Calculated results with some random noise added

formula & space group & system & method & remark & result \\
\hline
4H-SiC & P63mc & Mg_Si-V_Si complex & approximate HSE06 & Mg_Si–v_Si(-3) can rearrange into a lower defect; Mg_Si–v_Si can rearrange into a lower defect; v_Si can rearrange into a lower defect & binding energy for Mg_Si(-2) + v_Si(-1) → Mg_Si–v_Si(-3) -1.18 eV \\
diamond cubic Si & - & nearest-neighbour pair of one Sn atom in place of a host Si atom and the F_i defect & approximate HSE06 & - & binding energy for Sn_Si(0) + F_i(-1) → Sn_Si–F_i(-1) 0.38 eV \\
HfO2 & - & vacancy-assisted Zr on Hf sites (with V_Hf) in the -4 charge state, monoclinic & approximate r2SCAN & - & migration enthalpy (along [0 0 1]) 3.03 eV \\
Hf0.5Zr0.5O2 in hafnia's polar orthorhombic form, with Hf and Zr in alternate (001) planes & - & Al_Hf-Si_Hf pair & approximate HSE06 & the host may rearrange around Al_Hf–Si_Hf(+1); the host may rearrange around Al_Hf–Si_Hf(+2) & thermodynamic +2/+1 level above the valence band 0.27 eV \\